Rough figures, taken from calculations and perturbed at random

[approximate HSE06] m-HfO2, H_i interstitial next to an oxygen interstitial: fixed-charge binding energy (q = -3) = 0 eV
[approximate HSE06] wurtzite GaN [P63mc], In on Ga's site next to interstitial F (remark: In_Ga–F_i(+1) is lower with its parts further apart; In_Ga–F_i can rearrange into a lower defect; the host may rearrange around In_Ga–F_i(+1); F_i can rearrange into a lower defect): binding energy (attraction positive) for In_Ga(0) + F_i(+1) → In_Ga–F_i(+1) = 0.12 eV
[approximate HSE06] crystalline InGaZnO4, with Ga and Zn ordered in rows, substitutional Zn on the Ga site and N occupying one O site on neighbouring sites: Fermi-level-dependent binding energy at the conduction band's bottom = -0.81 eV
[approximate HSE06] diamond cubic Si, Sb at a site normally held by Si with the Ni interstitial as its nearest neighbour: binding energy when E_F lies at the conduction band's bottom = -0.16 eV